We used a machine-learned model to estimate what the named method would give for every value below; these are not calculations or measurements. Some random noise has been added.

In estimated DFT-HSE06, the binding energy (positive if they attract) (between neutral defects) associated with a P substitutional paired with a Br substitutional in Ge is 1.0 eV.
For H on Ge's site next to Se on Ge's site in zinc-blende SiGe (F-43m, an ordered alloy), we find the estimated DFT-HSE06 binding energy of the complex (positive if bound) for neutral pair from neutral constituents to be 2.5 eV.
For a system consisting of the Pdᵢ–Cr_Ge complex in Ge (germanium), the estimated DFT-HSE06 association energy (neutral defects, positive if bound) is 1.1 eV.
The value we adopt for the estimated DFT-HSE06 binding energy of the complex for neutral defects (positive means attraction) of a Zr substitutional on Si next to an Al interstitial in zinc-blende SiGe (ordered mixed crystal) is 2.8 eV.
Estimated DFT-HSE06 predicts the trap binding energy (last interstitial only, all species neutral, positive if trapped) for the defect in Si made by adding one Al atom in an interstitial position to a single PV defect to be 5.87 eV.
The estimated DFT-HSE06 functional places the overall binding energy for a single Si2NV defect in germanium (Ge) (remark: all defects neutral) at 1.9 eV.
The estimated DFT-HSE06 result for the interstitial detachment energy (cost of moving the added interstitial far from the cluster, all species neutral) of an interstitial Cl atom added to the vacancy-dopant cluster Mg4V in diamond-cubic germanium is 5.7 eV.
If you need the Eb for neutral pair from neutral constituents (positive means attraction) for a complex of a Si vacancy defect and O at an interstitial site in zincblende Si0.5Ge0.5 (an ordered alloy), estimated DFT-HSE06 gives 1.3 eV.
We report the estimated DFT-HSE06 pairing energy (energy cost of separating the pair) for neutral defects for a complex of a Cu substitutional on Si and interstitial Pt in zinc-blende SiGe (ordered alloy structure) as about 1.78 eV.
The estimated DFT-HSE06 data give the complex binding energy (positive means attraction) for neutral pair from neutral constituents for La_Ge–Nb_i in diamond-cubic germanium (Fd-3m) as about 2.07 eV.
Estimated DFT-HSE06 association energy (energy released on pairing) for neutral pair from neutral constituents for a chromium interstitial defect neighboring a substitutional antimony atom in Si-I: 0.0 eV.
The estimated DFT-HSE06 binding energy Eb for neutral defects (positive if bound) for a defect pair of interstitial Cr and interstitial Mo in elemental silicon is 1.28 eV.
The predicted interstitial binding energy (relative to the existing neutral cluster and a distant neutral interstitial, positive if bound) for an extra Ni atom between lattice sites added to the Mg4V complex in α-germanium, using estimated DFT-HSE06, is 1.92 eV.
